compound & space group & case & method & ionization energy [eV] \\
\hline
LiBa4Np3O12 & Im-3m & (100) surface & ML-r2SCAN meta-GGA & 2.64 \\
Li$_{3}$TaSe$_{4}$ (010) & C2/c, No. 15 & - & ML-r²SCAN+rVV10 & 5.75 \\
Cd3Te2Se & P31m & (10-10) surface & ML-r2SCAN meta-GGA & 5.67 \\
Ag$_{3}$TaTe$_{3}$Se (110) & Cmc2$_{1}$, No. 36 & - & ML-r²SCAN+rVV10 & 4.65 \\
MgCdSiS$_{4}$ (120) & I-4, No. 82 & - & ML-r²SCAN+rVV10 & 6.52 \\
Ca6Y2O9 & P-31m & (10-10) surface & ML-r2SCAN meta-GGA & 4.35 \\
In$_{5}$As$_{3}$S$_{3}$ (010) & Pna2$_{1}$, No. 33 & - & ML-r²SCAN+rVV10 & 5.80 \\
SrCaAs2O7 & P21/c & (10-4) surface & ML-r2SCAN meta-GGA & 7.03 \\